Surrogate-model predictions

Formula; Symmetry; Case; Theory; Result
wurtzite AlN; P63mc; Sb on Al's site next to a vacancy of Al; ML-predicted HSE06 hybrid DFT; pairing energy (neutral defects, positive if bound) 5.45 eV
polar orthorhombic hafnium(IV) oxide; Pca2_1; Cu(i)-N(i) associate; ML-HSE06 hybrid DFT; pairing energy (Fermi level at the host's own trapped hole's level, positive if bound) -1.79 eV